{"formula": "Ge2O2(SO4)", "sg": "C2/c", "xc": "ML-r2SCAN meta-GGA", "electron Frohlich coupling": 3.1}
{"formula": "In6AlAs7", "sg": "Cm", "xc": "ML-r2SCAN meta-GGA", "electron Frohlich coupling": 0.07}
{"formula": "Na2BaSiO4", "sg": "Pnma", "xc": "ML-r2SCAN meta-GGA", "electron Frohlich coupling": 3.0}
{"formula": "AlS2", "sg": "C2/m", "xc": "ML-r2SCAN+rVV10 and r2SCAN", "electron Frohlich coupling": 0.8}
{"formula": "ZnAl2SiO6", "sg": "C2/c", "xc": "ML-r2SCAN meta-GGA", "electron Frohlich coupling": 2.2}
{"formula": "BiAlF6", "sg": "R-3", "xc": "ML-r2SCAN meta-GGA", "electron Frohlich coupling": 5}
{"formula": "SrPtO3", "sg": "Pnma", "xc": "ML-r2SCAN meta-GGA", "electron Frohlich coupling": 1.2}
{"formula": "Ba2Zr3O8", "sg": "C2/m", "xc": "ML-r2SCAN meta-GGA", "electron Frohlich coupling": 4}
{"formula": "hafnium(IV) chloride (HfCl4)", "sg": "P2/c", "xc": "ML-r2SCAN+rVV10 and r2SCAN", "electron Frohlich coupling": 5}
{"formula": "La7Ta8Zn14SN29", "sg": "P-1", "xc": "ML-r2SCAN meta-GGA", "electron Frohlich coupling": 1.6}
{"formula": "RbBe2(AlO3)F2", "sg": "R32", "xc": "ML-r2SCAN meta-GGA", "electron Frohlich coupling": 3.3}
{"formula": "Ra5TmNb4SbO19", "sg": "P-3m1", "xc": "ML-r2SCAN meta-GGA", "electron Frohlich coupling": 4}